{"formula": "Ag (100) on Ir2P (100)", "xc": "ML-r2SCAN+rVV10", "remark": "this method failed a lab check", "work of separation [J m-2]": 3.30}